sodium samarium sulfide (NaSmS2) (space group R-3m, no. 166) by ML-HSEsol -> electronic dielectric constant 4.8
Ac3 Bi1 Br4 F4 I4 (space group R3m, no. 160) by ML-DFT-HSE06 -> electronic dielectric constant 4.0
KThAgAs2 (space group P-3m1) by ML-HSEsol -> electronic dielectric constant 9
Ag2 S3 Se1 Zn1 Zr1 (space group Cm, no. 8) by ML-DFT-r2SCAN -> electronic part of the relative permittivity at the r²SCAN level 7.2